{"formula": "Ti2MoAu", "sg": "Fm-3m", "xc": "ML-r2SCAN", "plasma energy ħω_p [eV]": 4.3}